Compound, Functional, Remark, Threshold-voltage change (ΔV_TH) [V]
amorphous SiO2/HfO2 with an oxide layer of 50% Ca and 50% Zr, ML-r²SCAN, a learned potential made the glass; this method failed a lab check; the HfO2 is largely crystalline, -0.494
amorphous SiO2/HfO2 stack with an oxide layer whose cations are 50% vanadium and 50% tungsten, ML-r²SCAN, a learned potential made the glass; this method failed a lab check; the HfO2 is largely crystalline, -0.216
"SiO2/HfO2 (amorphous, dipole layer: Mo oxide, cation dose: 3.6×10¹⁴/cm²)", ML-r²SCAN, a learned potential made the glass; this method failed a lab check; the HfO2 is largely crystalline, -0.245
amorphous SiO2/HfO2 stack with an oxide layer whose cations are 50% lutetium and 50% dysprosium, ML-r²SCAN, a learned potential made the glass; this method failed a lab check; the HfO2 is largely crystalline, -0.308
amorphous SiO2/HfO2 with an oxide layer of 75% Ge and 25% Ti, ML-r²SCAN, a learned potential made the glass; this method failed a lab check; the HfO2 is largely crystalline, -0.070
amorphous SiO2/HfO2 with an oxide layer of 50% Ac and 50% Ca, ML-r²SCAN, a learned potential made the glass; this method failed a lab check; the HfO2 is largely crystalline, -0.766
amorphous SiO2/HfO2 with an oxide layer of 75% Ag and 25% Gd, ML-r²SCAN, a learned potential made the glass; this method failed a lab check; the HfO2 is largely crystalline, -0.887
"SiO2/HfO2 (amorphous, dipole layer: Th oxide, cation dose: 10.9×10¹⁴/cm²)", ML-r²SCAN, a learned potential made the glass; this method failed a lab check; the HfO2 is largely crystalline, -0.413